| formula | symmetry | theory | remark | result |
|---|---|---|---|---|
| ML ZrSe2/ZrSiTe interface | - | ML-r²SCAN+rVV10 | - | unrelaxed work of separation 0.27 J/m² |
| Ru4Ti9B(11-22) slab | P6_3/mmc | ML-r²SCAN | - | adsorption energy of C by r2SCAN 0.37 eV |
| Cu3PtCa3 | C2/m | ML-r²SCAN | - | bulk modulus 53 GPa |
| a-Ga0.8Hf0.2O1.37N0.15/ML MoS2 | - | ML-r²SCAN with hybrid band edges | a learned potential made the glass; this method failed a lab check | electron barrier 0.73 eV |